Machine-learning estimates, not calculations

hexagonal Ti5Si3 (10-10) grown on hexagonal NbB2 (10-11)
functional: estimated r²SCAN+rVV10
separation work: 4.17 J/m²

Fe(110) on LiGaO2(100) (β-NaFeO2 structure)
functional: estimated r²SCAN+rVV10
remark: this method failed a lab check: a work of adhesion's change between two substrates
ideal work of separation (W_sep): 2.04 J/m²

monoclinic InTaO4 (010) grown on orthorhombic LaAsTe (001)
functional: estimated r²SCAN+rVV10
separation work: 1.02 J/m²

cubic ScPd3 (110) grown on cubic AgBr (100)
functional: estimated r²SCAN+rVV10
remark: this method failed a lab check: work of separation
separation work: 1.67 J/m²

D03 LaMg3 (111) grown on orthorhombic TlF (001)
functional: estimated r²SCAN+rVV10
remark: this method failed a lab check: work of separation
separation work: 1.64 J/m²

orthorhombic ZrPtGe (001) grown on orthorhombic HfSi (001)
functional: estimated r²SCAN+rVV10
separation work: 3.34 J/m²

Ce (111)/ZrSi (111) stack
functional: estimated r²SCAN+rVV10
remark: this method has passed no lab check, and failed one on pairs that react
ideal work of separation (W_sep): 2.61 J/m²

Fm-3m Rb2S(110) on R-3c NdAlO3(01-12)
functional: estimated r²SCAN+rVV10
separation work: 1.03 J/m²

tetragonal FePd (001) grown on orthorhombic AlO2H (100)
functional: estimated r²SCAN+rVV10
remark: this method failed a lab check: work of separation
separation work: 0.83 J/m²

orthorhombic HfSi (001) grown on tetragonal Nb5Se4 (110)
functional: estimated r²SCAN+rVV10
separation work: 1.51 J/m²

monoclinic MoO2 (10-1) grown on cubic Ge (110)
functional: estimated r²SCAN+rVV10
remark: this method failed a lab check: work of separation
separation work: 1.21 J/m²

Fm-3m Fe3Al(110) on Pm-3m YAg(110)
functional: estimated r²SCAN+rVV10
separation work: 2.73 J/m²

hexagonal TiSe (10-10) grown on tetragonal W5Si3 (100)
functional: estimated r²SCAN+rVV10
separation work: 1.46 J/m²

cubic RbF (100) grown on orthorhombic SrHfO3 (010)
functional: estimated r²SCAN+rVV10
separation work: 1.76 J/m²

orthorhombic CaTiO3 (010) grown on hexagonal MgTe (11-20)
functional: estimated r²SCAN+rVV10
separation work: 0.92 J/m²

orthorhombic NbB (111) grown on tetragonal NbTe4 (111)
functional: estimated r²SCAN+rVV10
separation work: 2.06 J/m²

hexagonal TaSi2 (0001) grown on monoclinic ZrTe3 (001)
functional: estimated r²SCAN+rVV10
separation work: 1.36 J/m²

hexagonal MnTe (10-10) grown on monoclinic TaON (11-1)
functional: estimated r²SCAN+rVV10
separation work: 0.48 J/m²

hcp Os (10-10) grown on monoclinic Ni3Sn4 (001)
functional: estimated r²SCAN+rVV10
separation work: 3.92 J/m²

P6/mmm ThIr5(0001) on I4/mcm RbN3(001)
functional: estimated r²SCAN+rVV10
remark: this method failed a lab check: work of separation
separation work: 0.97 J/m²

tetragonal CuGaSe2 (101) grown on tetragonal ZnSiAs2 (101)
functional: estimated r²SCAN+rVV10
separation work: 0.62 J/m²

CuZn (110)/TiO2-terminated BaTiO3 (001) stack
functional: estimated r²SCAN+rVV10
remark: this method failed a lab check: a work of adhesion's change between two substrates
ideal work of separation (W_sep): 1.1 J/m²

tetragonal CoPt (101) grown on trigonal CaMg2N2 (0001)
functional: estimated r²SCAN+rVV10
remark: this method failed a lab check: work of separation
separation work: 1.59 J/m²

β-W (100) grown on orthorhombic Sb2S3 (100)
functional: estimated r²SCAN+rVV10
remark: this method failed a lab check: work of separation
separation work: 2.87 J/m²

Fm-3m Cu(111) on Fm-3m Mg2Sn(111)
functional: estimated r²SCAN+rVV10
remark: this method failed a lab check: work of separation
separation work: 1.6 J/m²

rhombohedral NaScO2 (0001) grown on tetragonal Si3Ge (110) [diamond structure (100)]
functional: estimated r²SCAN+rVV10
separation work: 1.61 J/m²

delafossite PtCoO2 (11-20) grown on tetragonal AlInP2 (100) [zincblende (110)]
functional: estimated r²SCAN+rVV10
remark: this method failed a lab check: work of separation
separation work: 1.82 J/m²

rhombohedral Zr3O (10-11) grown on cubic InP (110)
functional: estimated r²SCAN+rVV10
remark: this method failed a lab check: work of separation
separation work: 2.47 J/m²

tetragonal Ta4N5 (001) grown on cubic V3Sn (100)
functional: estimated r²SCAN+rVV10
separation work: 3.3 J/m²

P-3m1 Ti2O(0001) on Cmcm ZrGe2(010)
functional: estimated r²SCAN+rVV10
separation work: 4.7 J/m²

I4/mmm Y2BiO2(101) on Fm-3m Co2FeSi(111)
functional: estimated r²SCAN+rVV10
separation work: 2.46 J/m²

cubic LaPd3 (100) grown on cubic InAs (100)
functional: estimated r²SCAN+rVV10
remark: this method failed a lab check: work of separation
separation work: 3.12 J/m²